1. triclinic KH₂S₃ [No. 1]: ML-r²SCAN + spin-orbit coupling valence-band spin splitting 0.2 meV
2. C16H28N6Al18As4Zn2 [P-1]: ML-r²SCAN + spin-orbit coupling valence-band spin splitting 0.0 meV
3. cubic titanium rhodium arsenide TiRhAs [No. 216]: ML-r²SCAN + spin-orbit coupling valence-band spin splitting 0.1 meV
4. Li4RaB2N4 [C2/c]: ML-r²SCAN + spin-orbit coupling valence-band spin splitting 0.0 meV
5. tetragonal scandium indium sulfide ScIn₃S₆ [No. 141]: ML-r²SCAN + spin-orbit coupling valence-band spin splitting 0.0 meV
6. FrLi5(BO3)2 [C2/c]: ML-r²SCAN + spin-orbit coupling valence-band spin splitting 0.0 meV
7. orthorhombic francium phosphide Fr₂P₃ [No. 69]: ML-r²SCAN + spin-orbit coupling valence-band spin splitting 0.0 meV
8. BaMg3GeAs2P2 [Cm]: ML-r²SCAN + spin-orbit coupling valence-band spin splitting 0.5 meV
9. monoclinic strontium aluminum selenide SrAl₂Se₄ [No. 9]: ML-r²SCAN + spin-orbit coupling valence-band spin splitting 6.2 meV
10. triclinic cesium sodium lead oxide CsNa₃PbO₄ [No. 2]: ML-r²SCAN + spin-orbit coupling valence-band spin splitting 0.0 meV
11. AlOCl [Pmmn]: ML-r²SCAN + spin-orbit coupling valence-band spin splitting 0.0 meV
12. cubic sodium bismuth gold selenide Na₆BiAuSe₆ [No. 217]: ML-r²SCAN + spin-orbit coupling valence-band spin splitting 3.9 meV